Machine-learning estimates, not calculations

| Crystal | Method | Remark | Result |
|---|---|---|---|
| ZrTe(11-20) (P-6m2) on top of AuZn(111) (Pm-3m) | ML-predicted r²SCAN+rVV10 | - | ideal work of separation (W_sep) 1.75 J m⁻² |
| BiOBr(001) (P4/nmm) on top of ZnCl2(100) (Pna2_1) | ML-predicted r²SCAN+rVV10 | - | ideal work of separation (W_sep) 0.24 J m⁻² |
| ZrGe(010) (Pnma) on top of Co2FeAl(111) (Fm-3m) | ML-predicted r²SCAN+rVV10 | - | ideal work of separation (W_sep) 3.98 J m⁻² |
| BaGeF6(11-20) (R-3m) on top of PtS2(0001) (P-3m1) | ML-predicted r²SCAN+rVV10 | - | ideal work of separation (W_sep) 0.21 J m⁻² |
| MoN(11-20) (P6_3mc) on top of Ba2MgWO6(111) (Fm-3m) | ML-predicted r²SCAN+rVV10 | this method failed a lab check: work of separation | ideal work of separation (W_sep) 2.06 J m⁻² |
| Pm-3m TaIr3(100) on F-43m VFeSb(100) | ML-predicted r²SCAN+rVV10 | this method failed a lab check: work of separation | ideal work of separation (W_sep) 4.55 J m⁻² |
| NiSi2(111) (Fm-3m) on top of YB6(111) (Pm-3m) | ML-predicted r²SCAN+rVV10 | - | ideal work of separation (W_sep) 1.73 J m⁻² |
| NdHg(100) (Pm-3m) on top of YGe(001) (Cmcm) | ML-predicted r²SCAN+rVV10 | - | ideal work of separation (W_sep) 1.9 J m⁻² |
| Ce(111) on Sr-ended SrZrO3(101) (orthorhombic perovskite structure) | ML-predicted r²SCAN+rVV10 | this method failed a lab check: a work of adhesion's change between two substrates | separation work 1.27 J m⁻² |
| Ru(0001) (P6_3/mmc) on top of PdCu3(100) (Pm-3m) | ML-predicted r²SCAN+rVV10 | - | ideal work of separation (W_sep) 3.97 J m⁻² |
| W(100) (Im-3m) on top of Y2C(0001) (R-3m) | ML-predicted r²SCAN+rVV10 | - | ideal work of separation (W_sep) 2.91 J m⁻² |
| HoTl(110) (Pm-3m) on top of CuAlS2(110) (I-42d) | ML-predicted r²SCAN+rVV10 | this method failed a lab check: work of separation | ideal work of separation (W_sep) 1.64 J m⁻² |
| Ru5Si3(110) (Pbam) on top of NbN(10-11) (P-6m2) | ML-predicted r²SCAN+rVV10 | - | ideal work of separation (W_sep) 4.68 J m⁻² |
| TiAl3(101) (I4/mmm) on top of TiTe2(0001) (P-3m1) | ML-predicted r²SCAN+rVV10 | - | ideal work of separation (W_sep) 1.28 J m⁻² |
| Bi2SiO5(100) (Cmc2_1) on top of LuN(100) (Fm-3m) | ML-predicted r²SCAN+rVV10 | - | ideal work of separation (W_sep) 1.72 J m⁻² |
| NiAl(110) (Pm-3m) on top of AgGaSe2(110) (I-42d) | ML-predicted r²SCAN+rVV10 | this method failed a lab check: work of separation | ideal work of separation (W_sep) 1.2 J m⁻² |